Approximate values from a learned model for known or invented materials (not first-principles results):

Calculations on BiK3Se3 [P2_13] with ML-HSE yield an ion-clamped dielectric constant of 4.4.